Machine-learning estimates for materials that may not exist

silicon dioxide (Cc, No. 9), carbon-on-oxygen substitution (C_O) by ML-r2SCAN with HSE06 band edges (remark: further charges may be stable) → transition level above valence band (+1/0) 2.09 eV
BaBi2SnS6 (C2/c, No. 15), sulfur antisite on the bismuth site (S_Bi) by ML-HSE (remark: further charges may be stable) → transition level above valence band (+1/0) 0.90 eV